formula, theory, remark, Young's modulus [GPa]
non-crystalline Si₀.₈₄P₀.₁₆O₂.₀₈, ML-r²SCAN+rVV10, a learned potential made the glass, 63
non-crystalline In₀.₅₄Al₀.₂₃Ga₀.₁₆B₀.₀₇Ox, ML-r²SCAN+rVV10, a learned potential made the glass, 110
non-crystalline N₀.₄₈B₀.₃₉C₀.₁₃ (mass density 2.972 g cm⁻³), ML-r²SCAN+rVV10, a learned potential made the glass, 451
non-crystalline B₀.₅₉Ti₀.₃₁Al₀.₁O₁.₆₆, ML-r²SCAN+rVV10, a learned potential made the glass, 62
non-crystalline Zr₀.₅₉Ti₀.₄₁Ox, ML-r²SCAN+rVV10, a learned potential made the glass, 134
amorphous P51Ge17Se32, ML-r²SCAN+rVV10, a learned potential made the glass, 26.5
non-crystalline Ta₀.₄La₀.₃₅Ba₀.₁₄Si₀.₁₁O₁.₈₉, ML-r²SCAN+rVV10, a learned potential made the glass, 73
a-Fe₀.₅₇Ni₀.₃₅B₀.₀₈, ML-r²SCAN, a learned potential made the glass; the modulus is about 15% above a fully relaxed glass's, 140
non-crystalline Mg₀.₉₄Si₀.₀₆O₁.₀₆, ML-r²SCAN+rVV10, a learned potential made the glass, 122
a-Co₀.₆₁Fe₀.₁₈B₀.₁₂Zr₀.₀₉, ML-r²SCAN, a learned potential made the glass; the modulus is about 15% above a fully relaxed glass's, 154
non-crystalline Al₀.₆₃P₀.₃₇O₁.₈₇, ML-r²SCAN+rVV10, a learned potential made the glass, 92
non-crystalline hafnium silicon oxynitride (Hf₀.₇₄Si₀.₂₆O₁.₈₅₄N₀.₀₉₈), ML-r²SCAN+rVV10, a learned potential made the glass, 127
non-crystalline Mg₀.₄₈Hf₀.₂₃In₀.₁₉Zn₀.₁O₁.₃₂, ML-r²SCAN+rVV10, a learned potential made the glass, 125
"non-crystalline Si-N (9 at.% N, balance Si, mass density 2.456 g cm⁻³)", ML-r²SCAN+rVV10, a learned potential made the glass, 127
amorphous C50P40H10 at 1.727 g/cm³, ML-r²SCAN+rVV10, a learned potential made the glass, 89
amorphous Ga35Ge16Se49, ML-r²SCAN+rVV10, a learned potential made the glass, 44.7